# Predictions of a model fitted to DFT for materials that may not exist (not calculations)

Within ML-r2SCAN+rVV10, CsRbHgSnTe4 [I222] is found to have an average lattice thermal conductivity κL at room temperature without isotope scattering (Boltzmann transport equation, r2SCAN) of 0.49 W m⁻¹ K⁻¹.
the interface of InxGa1−xP (x = 0.25) with AlAs1−xSbx (x = 0.25), pseudomorphic on InP(001) was studied in ML-HSE06 + spin-orbit coupling (remark: this method failed a lab check), where its valence-band offset (In0.25Ga0.75P minus AlAs0.75Sb0.25) equals 0.03 eV.
Within ML-r2SCAN+rVV10, a pair of In_Rb and Rb_In antisite defects in tetragonal RbInSe2 [I4/mcm] (charge: 0) is found to have an antisite pair formation energy (nearby sites) of 3.14 eV.
Within ML-r2SCAN meta-GGA, orthorhombic Rb2LaReN4 [Pmn21] is found to have a predicted electronic band gap of 2.49 eV.